Rough figures, taken from calculations and perturbed at random.

What does approximate r2SCAN give for the E_mig within the (0 0 1) plane of diffusion of the N_{O}-v_{O} complex in hexagonal La2O3 (P-3m1, 1- charge state) (remark: At the highest saddle the closed shell isn't the lowest electronic state)? 2.19 eV.
We consider interstitial Cl at the Al0.25Ga0.75N/GaN(0001) interface (2.85×10¹⁴ per cm²) (remark: a nearly equal site gives another shift), for which the approximate HSE06 relative energy of an interstitial in the bulk of GaN (main interface site as zero) is 0.10 eV.
Entry for N_{i} diffusion in zinc-blende GaP (F-43m, 1- charge state): approximate r2SCAN barrier to long-range migration in three dimensions = 1.8 eV.
The approximate HSE06 functional places the impurity segregation energy (interface minus bulk Si0.25Ge0.75) for Pb in place of Ge or Si at the interface of Ge on Si0.25Ge0.75(001) (1.59×10¹⁴ per cm²) (remark: the alloy is an ordered stand-in) at about 0.07 eV.
Approximate HSE06 puts the complex binding energy (positive = bound) for C_{N}^• + Cd_{Ga}^• ⇌ (C_{N}–Cd_{Ga})^•• for a complex of a Cd-for-Ga substitution and a C-for-N substitution (Cd_{Ga}–C_{N}) in α-GaN at 3.09 eV.
